Estimates from a network trained on simulations (not simulated directly).

## monoclinic Co9TiSi15C in #5
ML-PBEsol with spin–orbit coupling results
ρ(300 K): 50 micro-ohm cm

## Pt3Sn(111) on LiCl(001) (rock salt structure)
ML-r2SCAN+rVV10 with HSE06 band edges results
n-type barrier height: 4.6 eV

## monolayer PbI2 supported on PtTe2
ML-r2SCAN+rVV10 results
work of separation without relaxation: 0.2 J/m2

## cubic ordered Mg0.75Hg0.25Se in #215, Cr_Mg
ML-r2SCAN+rVV10 with HSE06 band edges results
remark: further charges may be stable
(0/+) CTL above the VBM: 1.1 eV

## TiSi(110) (FeB type)–Cr(110) interface
ML-r2SCAN+rVV10 results
remark: this method failed a lab check
interfacial cleavage energy: 3.5 J/m2

## Fm-3m GdSb(100) contact on Pnma MoO3(100)
ML-r2SCAN+rVV10 with HSE06 band edges results
remark: this method failed a lab check; 4f levels left out
n-type barrier height: 0.3 eV

## orthorhombic Ga3Ta2(131) surface in #63
ML-r²SCAN results
OOH adsorption energy (r2SCAN): 2.3 eV

## monoclinic Pd8SbP2 in #12
ML-r²SCAN results
shear modulus: 34 GPa